| formula | symmetry | system | functional | result |
|---|---|---|---|---|
| Fe7C3 | P63mc | (0001) surface | ML-RPBE | RPBE-calculated adsorption energy E<sub>ads</sub> for CO -1.6 eV |
| monoclinic CsY<sub>5</sub>In<sub>3</sub>AsS<sub>11</sub> | #14 | - | ML-r2SCAN | r2SCAN high-frequency relative permittivity 5.5 |